# Values estimated by a neural network for possibly hypothetical materials

Crystal, Functional, Remark, Predicted band gap energy by the Tauc method [eV]
amorphous Ge0.57Se0.19S0.15Sb0.09, ML-r²SCAN with HSE06's shift, a learned potential made the glass; this method failed a lab check, 0.50
amorphous Ta0.58La0.24Al0.18O2.08, ML-r²SCAN with HSE06's shift, a learned potential made the glass; this method failed a lab check, 4.93
amorphous Nb0.64Mg0.36O1.96, ML-r²SCAN with HSE06's shift, a learned potential made the glass; this method failed a lab check, 4.35
amorphous W36Sn22Zr22In20 oxide, ML-r²SCAN with HSE06's shift, a learned potential made the glass; this method failed a lab check, 3.97
amorphous Ti53Zr47 oxide, ML-r²SCAN with HSE06's shift, a learned potential made the glass; this method failed a lab check, 4.19
"amorphous phosphorus magnesium lanthanum oxynitride (Mg/(P+Mg+La) = 0.18, La/(P+Mg+La) = 0.13, N/(N+O) = 0.58)", ML-r²SCAN with HSE06's shift, a learned potential made the glass; this method failed a lab check, 4.90
"amorphous silicon calcium oxynitride (Ca/(Si+Ca) = 0.37, N/(N+O) = 0.9)", ML-r²SCAN with HSE06's shift, a learned potential made the glass; this method failed a lab check, 4.27
amorphous W0.78La0.22O2.67, ML-r²SCAN with HSE06's shift, a learned potential made the glass; this method failed a lab check, 4.26
"glassy Si–Nb–La–O (16.9 at.% Si, 11.8 at.% Nb, 3.2 at.% La and 68.1 at.% O)", ML-r²SCAN with HSE06's shift, a learned potential made the glass; this method failed a lab check, 4.64
amorphous Sc0.53W0.35Zr0.07Hf0.05O2.08, ML-r²SCAN with HSE06's shift, a learned potential made the glass; this method failed a lab check, 4.31
amorphous Nb54Ga36La10 oxide, ML-r²SCAN with HSE06's shift, a learned potential made the glass; this method failed a lab check, 4.42
amorphous Al0.82Nb0.18O1.68, ML-r²SCAN with HSE06's shift, a learned potential made the glass; this method failed a lab check, 4.45